Q: What does ML-hybrid DFT (HSE06) give for Al1 Ca1 Cd1 Fe1 O5 in P2₁2₁2₁?
A: The electronic dielectric constant is 3.98.

Q: What does ML-PBE0 give for Cs2 Gd2 Mo2 O12 Si1 in P2₁2₁2₁?
A: The electronic dielectric constant is 2.88.